K3La(AsO4)2 (P-3m1)
functional: ML-r²SCAN
hole mass (in the ab plane): 7.9 m_e

MgBe4TeSe4 (I-4)
functional: ML-r2SCAN+rVV10
distance to the next conduction band: 0.48 eV

ScPt$_{9}$In$_{2}$ (P4/mmm)
functional: ML-r²SCAN
reflectance (550 nm): 64.1 %

NaCaAs (P4/nmm)
functional: ML-r2SCAN+rVV10
mean sound speed: 3.07 km/s

Al$_{2}$V$_{12}$Ga$_{6}$S$_{29}$O$_{6}$ (P$\bar{4}$2m)
functional: ML-r²SCAN
largest atomic moment: 1.68 μB

Sm$_{3}$HgCrS$_{7}$ (P6$_{3}$)
functional: ML-r²SCAN
remark: 4f moments left out
log moment slope with log volume: 0.21

C$_{12}$H$_{16}$ZnN$_{4}$O$_{4}$ (P2$_{1}$/c)
functional: ML-r2SCAN+rVV10
elastic constant (C13): 14 GPa

Y$_{3}$Mg$_{3}$Cu$_{2}$Zn (P$\bar{6}$2m)
functional: ML-r²SCAN
universal anisotropy index: 1.74